Task: estimate the ML model of a dielectric-dependent hybrid with spin–orbit coupling result for the BiAl₀.₇₅Sc₀.₂₅O₃–PbZr₀.₂₅Ge₀.₇₅O₃ heterointerface on a (001) CaTiO₃ substrate (remark: this method failed a lab check).
Answer: band offset VBM(first layer) − VBM(second layer) 0.07 eV